- LaMo6Te6 [P-6, #174]: ML-r²SCAN+rVV10 estimated E_gap 0.00 eV